{"formula": "LaPdO2N", "sg": "C2/c", "xc": "ML-r2SCAN shifted to the HSE06 gap", "ideal solar conversion efficiency of a 0.5 micron thick PV cell without phonon-assisted absorption [%]": 17.3}
{"formula": "orthorhombic Ba4AlS", "sg": "Cmcm", "xc": "ML-DFT-r2SCAN", "ħω_p (max) [eV]": 1.53}
{"formula": "Y5BTe2Se2", "sg": "I-4m2", "xc": "ML-DFT-r2SCAN", "wavelength of the dip in R(λ) [nm]": 470}
{"formula": "ThGa3Ru4", "sg": "P4/mmm", "xc": "ML-DFT-r2SCAN", "worst-axis ρ_0λ [×10⁻¹⁶ Ω m²]": 17.3}
{"formula": "hexagonal LaGa2", "sg": "P6/mmm", "xc": "ML-DFT-r2SCAN", "maximum phonon gap [cm-1]": 13}
{"formula": "AgCdF3", "sg": "R3c", "xc": "ML-DFT-r2SCAN", "lattice vibrational free energy at 1000 K [meV atom⁻¹]": -407}
{"formula": "BaRhGeSn2", "sg": "Pmm2", "xc": "ML-DFT-r2SCAN", "worst-axis ρ_0λ [×10⁻¹⁶ Ω m²]": 27.7}
{"formula": "monoclinic La7Rh4Ir", "sg": "Cm", "xc": "ML-DFT-r2SCAN", "elastic constant C11 [GPa]": 79}
{"formula": "triclinic Sr3CaNi2Mo2O12", "sg": "P1", "xc": "ML-r2SCAN+U", "T_MFA [K]": 63}
{"formula": "Ga2O3(100) (β-gallia type)–In(101) interface", "xc": "ML-r2SCAN+rVV10", "metal–substrate distance [Å]": 2.87}
{"formula": "orthorhombic Ti2SiIn3", "sg": "Cmmm", "xc": "ML-DFT-r2SCAN", "Fermi-level density of states [per eV per atom]": 0.432}
{"formula": "trigonal BiPO4(0001)/cubic BaSnO3(100)", "xc": "ML-r2SCAN+rVV10", "minimum atom–atom distance between film and substrate [Å]": 2.05}
{"formula": "monoclinic ZrW2O8 (zirconium tungstate)", "sg": "C2/c", "xc": "ML-DFT-HSE06", "magnetic moment per atom [μB per atom]": 0.001}
{"formula": "triclinic Cs4K2Rb3Np3Te12", "sg": "P1", "xc": "ML-r2SCAN+rVV10", "density of states at the Fermi level with spin-orbit coupling [per eV per atom]": 0.268}
{"formula": "CaNi2O3", "sg": "Immm", "xc": "ML-DD-r2SCANH with spin-orbit coupling", "excess of the smallest direct bandgap over the fundamental bandgap at the DD-r2SCANH level [eV]": 0.128}
{"formula": "Hf5Mn", "sg": "Cmmm", "xc": "ML-DFT-r2SCAN", "modulus of elasticity [GPa]": 153}
{"formula": "Pm-3m FeCo(110) on C2 BaTi2O5(10-1)", "xc": "ML-r2SCAN+rVV10", "interface dipole Δ [eV]": 0.90}
{"formula": "monoclinic C6H14ClNO", "sg": "P21", "xc": "ML-r2SCAN+rVV10 shifted to the HSE06 gap", "Abbe number": 64}
{"formula": "tetragonal MgTiFe2Sb2", "sg": "I-42d", "xc": "ML-r2SCAN shifted to the HSE06 gap", "refractive index at 589 nm (E ⊥ c)": 5.23}
{"formula": "monoclinic Hf2ScTi2VB9", "sg": "Cm", "xc": "ML-DFT-r2SCAN", "Poisson's ratio": 0.141}
{"formula": "triclinic SrZnAs2O7", "sg": "P-1", "xc": "ML-DFT-r2SCAN", "ω_LO,max [cm-1]": 939}
{"formula": "hexagonal V2GaC(0001)/cubic ScAs(100)", "xc": "ML-r2SCAN+rVV10", "contact potential difference Φ(V2GaC) − Φ(ScAs) [eV]": 0.54}
{"formula": "tetragonal CrPtAsO6", "sg": "P42nm", "xc": "ML-r2SCAN+U and HSE06", "clamped-ion polarisability [Å³ per formula unit]": 13.6}
{"formula": "TaFeRhGa", "sg": "F-43m", "xc": "ML-DFT-r2SCAN", "free-carrier plasma energy without interband screening [eV]": 2.79}